Compound & Space group & Theory & Remark & Result \\
\hline
Ti5Zn3Ag3As6Se4 & P4/mmm & ML-r2SCAN meta-GGA & - & shear modulus 37 GPa \\
AuSn$_4$(110)/BaZrO$_3$(100) interface & - & ML-r2SCAN+rVV10 with HSE06 band edges & this method failed a lab check & electron barrier 1.4 eV \\
CuIr$_2$Si$_2$ & I4/mmm & ML-r2SCAN meta-GGA & - & predicted band gap 0.0 eV \\
a-(Ta$_2$O$_5$)$_{0.357}$(ZrO$_2$)$_{0.45}$(B$_2$O$_3$)$_{0.194}$ & - & ML-r2SCAN+rVV10 & a learned potential made the glass & formation energy -3.1 eV/atom \\